(001) CsBiO$_{2}$ surface (C2/c), from the bulk band edges; ML-r²SCAN; ionisation energy: 4.2 eV